Estimates, from a fitted model

Table. ML-estimated band gap [eV].
Cs0.1Rb0.9ClO3: 7.7
HfMo₃Se₈: 1.0
In₀.₅₃Ga₀.₃₇Al₀.₀₉₈Mn₀.₀₀₂As: 0.9
YbMn2As2 (space group P-3m1): 0.71
K₂Au₂Se₆Cl₂ (space group C2/m): 1.7
CaGaBrO₂: 4.6
InP₀.₉₆Sb₀.₀₄ (space group F4̄3m): 1.3
RbErS₂O₆: 5.7